Values estimated by a neural network for materials that may not exist (not simulated directly)

## La13Mg3TaAl5Zn7 (space group R3m)
ML-DFT-r2SCAN results
interband part of Im ε(ω) at a photon energy of 0.5 eV: 72

## HfPSe (space group P4/nmm, #129)
ML-DFT-r2SCAN results
interband part of Im ε(ω) at a photon energy of 0.5 eV: 10

## La3Fe2In intermetallic (space group P4/mmm, #123)
ML-DFT-r2SCAN results
interband part of Im ε(ω) at a photon energy of 0.5 eV: 55

## La3Hg4Be2 (space group C2/m)
ML-DFT-r2SCAN results
interband part of Im ε(ω) at a photon energy of 0.5 eV: 63

## Mg3Ti4ZnCo12Rh4 (space group Cmmm, #65)
ML-DFT-r2SCAN results
interband part of Im ε(ω) at a photon energy of 0.5 eV: 56

## Si2ZrGa (space group Fm-3m, #225)
ML-DFT-r2SCAN results
interband part of Im ε(ω) at a photon energy of 0.5 eV: 53

## yttrium barium gallium germanide (YBaGa2Ge) (space group I4mm, #107)
ML-DFT-r2SCAN results
interband part of Im ε(ω) at a photon energy of 0.5 eV: 26

## Ca3Zn2Al4 intermetallic (space group C2/m, #12)
ML-DFT-r2SCAN results
interband part of Im ε(ω) at a photon energy of 0.5 eV: 36